Learned estimates of DFT results for possibly hypothetical materials (not first-principles results).

ML-r²SCAN gives Os9Mo3Th28 [P-1, No. 2] a predicted band gap of 0.00 eV.
ML-r²SCAN gives Ga2Sc3 [I4/mcm, No. 140] a predicted band gap of 0.00 eV.
ML-r²SCAN predicts that Be9Rb28Ge3O29 [R3, No. 146] has a predicted band gap of 2.61 eV.
ML-r²SCAN gives RhMn3As4 [Pm, No. 6] a predicted band gap of 0.00 eV.
ML-r²SCAN gives Ga8Sr8O19 [C2/m, No. 12] a predicted band gap of 2.55 eV.
ML-r²SCAN gives Al2Zn3SbAu6 [Ibam, No. 72] a predicted band gap of 0.00 eV.
ML-r²SCAN gives Zn3Sc4Mg3LaBa [P4/mmm, No. 123] a predicted band gap of 0.00 eV.
ML-r²SCAN gives Ba2Ca4Co6I3 [P-6m2] a predicted band gap of 0.00 eV.